double-layer FeSi2N2S2 by ML-r2SCAN+rVV10 (remark: this method failed a lab check) → W_sep 0.278 J m-2